Machine-learned estimates follow: all values approximate what the named method would give, and none is a calculation or measurement. Some random noise has been added.

In the case of BN (F-43m) in which a single B vacancy has captured the Li_i defect, the association energy (energy released on pairing, with all species neutral) from ML-HSE06 is 8.2 eV.
Property: neutral-pair binding energy; system: a pair of adjacent defects in Al2O3 (R-3c) comprising interstitial Cu and interstitial Cr; ML-HSE06 value: about 0.2 eV.
System: the first-neighbour pair formed by S at a site normally held by C and an interstitial vanadium atom in SiC (F-43m); functional: ML-HSE06; neutral binding energy (referenced to the two isolated neutral defects, positive if pairing is favoured): 0.6 eV.
We consider Br occupying one O site and vanadium at a site normally held by Al side by side in Al2O3 (C2/m), for which the ML-HSE06 defect-pair binding energy (all species neutral, positive for attraction) is about -0.4 eV.
The value we adopt for the ML-HSE06 pair binding energy of the 1NN complex of substitutional Sr on the Si site with a single Bi atom replacing Si in hafnon, HfSiO4 (remark: all defects neutral) is 6.54 eV.
If you need the pair binding energy (energy of the isolated neutral defects minus that of the neutral pair) for the nearest-neighbour configuration of a single Be vacancy and the O monovacancy in wurtzite BeO, ML-HSE06 gives 6.7 eV.
The predicted pairing energy (isolated neutral defects minus neutral pair, positive if bound) for an interstitial Sc atom and the B monovacancy in adjacent positions in the bulk hexagonal BN lattice, using ML-HSE06, is 9.58 eV.
Going by ML-HSE06, the association energy (energy released on pairing, with all species neutral) for the first-neighbour pair formed by one Hf atom in an interstitial position and a single Mg atom replacing Si in hafnon, HfSiO4 should be 10.0 eV.
For Si on the S sublattice directly beside the Ru-on-Mo substitution in monolayer MoS2, the neutral complex binding energy expected from ML-HSE06 is 1.7 eV.
In this work, the complex binding energy (sum of the two neutral formation energies minus that of the neutral pair) for a defect pair in θ-Al2O3 with the Na-on-Al substitution next to interstitial Mn at the ML-HSE06 level is 7.7 eV.
ML-HSE06 | substitutional P on the N site and the Se_N substitutional defect side by side in Si3N4 (remark: all defects neutral) | binding energy | 1.0 eV
Modelling CeO2 containing B substituting for Ce and Bi substituting for O as nearest neighbours with ML-HSE06, one finds that the pair dissociation energy (energy needed to split the neutral pair into isolated neutral defects) is about 4.46 eV.
If you need the pairing energy (isolated neutral defects minus neutral pair, positive if bound) for the first-neighbour pair formed by the H interstitial and Li on the Be sublattice in wurtzite BeO, ML-HSE06 gives 6.33 eV.
